ML-r2SCAN+rVV10 predicts that the Ta2CS2 bilayer (remark: this method failed a lab check) has a work of separation of 0.385 J/m².